Surrogate-model predictions

{"compound": "wurtzite GaN", "space_group": "P63mc", "system": "cadmium replacing a gallium atom next to zinc substituting for gallium", "method": "surrogate HSE06", "remark": "shallow levels aren't counted", "thermodynamic charge transition level (0/-1) from the valence band [eV]": 0.43}
{"compound": "alpha-Al2O3", "space_group": "R-3c", "system": "Zn substituting for Al and a single Mo atom replacing Al on neighbouring sites", "method": "ML-HSE06", "remark": "shallow levels aren't counted", "thermodynamic +2/+1 level above the valence band [eV]": 2.07}